Machine-learning estimates, not calculations

{"formula": "C54 titanium disilicide", "case": "migration of the Hf_Ti–Vac_Ti pair", "xc": "ML-predicted r²SCAN", "migration barrier [eV]": 4.45}
{"formula": "tetragonal zirconia", "case": "tungsten diffusing interstitially, 2+ charge state", "xc": "ML-estimated r²SCAN", "migration barrier [eV]": 2.23}
{"formula": "4H-silicon carbide", "case": "migration of the N_Si–Vac_Si pair, 3- charge state", "xc": "estimated r²SCAN", "migration barrier [eV]": 4.2}
{"formula": "bulk 2H-tungsten diselenide", "case": "zirconium diffusing interstitially, neutral charge state", "xc": "estimated r²SCAN", "migration barrier [eV]": 1.63}